Estimates, from a fitted model

Columns: ML-estimated θ_D [kelvin]; ML-estimated formation enthalpy [eV/atom]
Os3Cd: 290 0.35
EuAg2BiSe4: 160 -0.79
LaPd2Ir3: 280 -0.40
Zr0.5Nb0.5As1.4Se0.5: 360 -0.91
Ta2Ru2Ca: 260 -0.25
Ga0.7Fe0.3Sb: 260 -0.18
CsCS0.95O0.05P: 140 -0.42
La0.75Pr0.25Cu0.97Sb2: 230 -0.80